ML estimates for known or invented materials

Be16Co15Ni5PSe3 (space group I-4m2) by ML-r2SCAN meta-GGA -> estimated VBM–CBM gap 0.0 eV
SrMgAsF (space group P4/nmm), (100) surface, from the bulk band edges by ML-r2SCAN meta-GGA -> ionization energy 4.1 eV
melt-quenched amorphous titanium silicon oxide (Si/(Ti+Si) = 0.5) by an ML model of a learned potential -> mass density ρ_m 2.9 g/cm³
a-Si0.7Sn0.3O2/gallium nitride by ML-r2SCAN with hybrid band edges (remark: a learned potential made the glass; this method failed a lab check) -> conduction-edge offset (barrier for electrons) 1.1 eV
a-Al0.6Sb0.4O1.9/indium arsenide by ML-r2SCAN with hybrid band edges (remark: a learned potential made the glass; this method failed a lab check) -> conduction-edge offset (barrier for electrons) 1.8 eV
a-SiO2/(Sm,Ba)O_x/a-HfO2 (Sm:Ba = 75:25 in the interlayer) by ML-r2SCAN meta-GGA (remark: a learned potential made the glass; this method failed a lab check; the HfO2 is largely crystalline) -> ΔVt -0.79 V
Re (space group P6_3/mmc), single scandium impurity atom by ML-r2SCAN meta-GGA -> impurity solution energy relative to its pure element 0.6 eV
melt-quenched amorphous NbTiOx (Nb:Ti = 93:7) by ML-r2SCAN with HSE06's shift (remark: a learned potential made the glass; this method failed a lab check) -> estimated Tauc gap 4.1 eV